Estimates for ideal, clean interfaces

Calculations on I4/mmm Ba2PbO4(001) deposited on P213 FeSi(100) with ML-predicted r2SCAN+rVV10 yield an ideal work of separation (W_sep) of 2.41 J/m².
Calculations on P-6m2 TaN(11-20) deposited on P4/mmm TiAlN2(001) [rock salt (100)] with ML-predicted r2SCAN+rVV10 yield an ideal work of separation (W_sep) of 3.72 J/m².
Calculations on P63/mmc Ho(10-11) on Pm-3m Sc3InN(110) with ML-predicted r2SCAN+rVV10 yield an ideal work of separation (W_sep) of 2.38 J/m².
Calculations on Fm-3m Co2FeAl(111) on P4/mmm CoPt(100) with ML-predicted r2SCAN+rVV10 yield an ideal work of separation (W_sep) of 4.04 J/m².
With ML-predicted r2SCAN+rVV10, we obtain for P-3m1 BaMg2P2(0001) on Pca21 ZrO2(100) an ideal work of separation (W_sep) of 1.34 J/m².
With ML-predicted r2SCAN+rVV10, we obtain for C2/m NbSb2(10-1) on Fm-3m K2Pt(111) (remark: this method failed a lab check: work of separation) an ideal work of separation (W_sep) of 0.94 J/m².
Calculations on Fm-3m LaH2(110) deposited on R-3m CuAlO2(01-12) with ML-predicted r2SCAN+rVV10 (remark: this method failed a lab check: work of separation) yield an ideal work of separation (W_sep) of 1 J/m².
With ML-predicted r2SCAN+rVV10, we obtain for the Ag(001)/CrB-structured NbB(111) interface (remark: this method has passed no lab check, and failed one on pairs that react) a separation work of 2.64 J/m².
Calculations on Pm-3m CoGa(111) on Pm-3m YbIn(111) with ML-predicted r2SCAN+rVV10 yield an ideal work of separation (W_sep) of 2.96 J/m².
With ML-predicted r2SCAN+rVV10, we obtain for Fm-3m PtIn2(111) deposited on Pmmn Ag3Sn(100) an ideal work of separation (W_sep) of 1.43 J/m².
With ML-predicted r2SCAN+rVV10, we obtain for Pm-3m NdCd(110) deposited on Fm-3m MgO(100) (remark: this method failed a lab check: work of separation) an ideal work of separation (W_sep) of 0.73 J/m².
With ML-predicted r2SCAN+rVV10, we obtain for P-3m1 PdTe2(0001) deposited on Fdd2 Ba3P4(010) (remark: this method failed a lab check: work of separation) an ideal work of separation (W_sep) of 0.71 J/m².
Calculations on Fddd TiGe2(010) deposited on Pm-3m Pd3Sn(111) with ML-predicted r2SCAN+rVV10 yield an ideal work of separation (W_sep) of 2.64 J/m².
With ML-predicted r2SCAN+rVV10, we obtain for I41md NbAs(101) on Pnnm CaBr2(010) (remark: this method failed a lab check: work of separation) an ideal work of separation (W_sep) of 0.64 J/m².
With ML-predicted r2SCAN+rVV10, we obtain for Fm-3m Co(111) deposited on Pnma Co2Si(101) an ideal work of separation (W_sep) of 4.56 J/m².
With ML-predicted r2SCAN+rVV10, we obtain for Pm-3m TmAu(110) deposited on P63/mmc VP(10-10) an ideal work of separation (W_sep) of 2.35 J/m².